Estimated by a model fitted to DFT

crystal & method & remark & work of separation [J/m²] \\
\hline
CaCO$_3$(10−14) (calcite type) covered by Ca(001) & ML-estimated r2SCAN+rVV10 & this method failed a lab check: a work of adhesion's change between two substrates & 0.85 \\
trigonal Ge$_3$N$_4$(10-10)/cubic NaCl(100) interface & ML-estimated r2SCAN+rVV10 & - & 0.79 \\
Ta2Te3(20-1)/Rb2PtCl6(100) interface & ML-estimated r2SCAN+rVV10 & this method failed a lab check: work of separation & 0.18 \\
tetragonal BaMoO$_4$(112)/orthorhombic Ag$_2$BaSnS$_4$(100) interface & ML-estimated r2SCAN+rVV10 & - & 0.76 \\
Pm-3m NbRh3(111) on I4/mcm CuAl2(110) & ML-estimated r2SCAN+rVV10 & - & 4.69 \\
LaPO$_4$(010) (monazite type) covered by CuAu(101) & ML-estimated r2SCAN+rVV10 & this method failed a lab check: a work of adhesion's change between two substrates & 0.53 \\
C2/m Ni3Sn4(001) on P4/nmm SrHCl(001) & ML-estimated r2SCAN+rVV10 & this method failed a lab check: work of separation & 0.33 \\
Y(0001) on NbO(110) (niobium monoxide structure) & ML-estimated r2SCAN+rVV10 & this method has passed no lab check, and failed one on pairs that react & 3.29 \\
tetragonal Zr$_3$Te(110)/cubic NbRh$_3$(100) interface & ML-estimated r2SCAN+rVV10 & - & 5.16 \\
orthorhombic TiSi(001)/tetragonal RuO$_2$(100) interface & ML-estimated r2SCAN+rVV10 & - & 3.8 \\
orthorhombic CaTi$_2$O$_4$(021)/cubic GaAs(110) interface & ML-estimated r2SCAN+rVV10 & this method failed a lab check: work of separation & 1.89 \\
K2PtCl4(001)/BaTe(100) interface & ML-estimated r2SCAN+rVV10 & - & 0.16 \\
cubic ZrB$_{12}$(100)/orthorhombic RuAs$_2$(010) interface & ML-estimated r2SCAN+rVV10 & this method failed a lab check: work of separation & 2.38 \\
Pm-3m HoHg(110) on Cmmm CdUO4(010) & ML-estimated r2SCAN+rVV10 & this method failed a lab check: work of separation & 2.69 \\
cubic Au(100)/orthorhombic AuSn$_4$(110) interface & ML-estimated r2SCAN+rVV10 & - & 1.86 \\
Fm-3m AcH2(111) on P63/mmc BN(0001) & ML-estimated r2SCAN+rVV10 & this method failed a lab check: work of separation & 0.22 \\